Compound & Space group & Case & Theory & IP [eV] \\
\hline
tetragonal InMn2O6Sb(310) surface & I4/mcm, #140 & from the bulk band edges & ML-HSE06 & 5.99 \\
LiGa2AsSe2 & I-4m2 & (001) surface, from the bulk band edges & ML-r2SCAN & 4.06 \\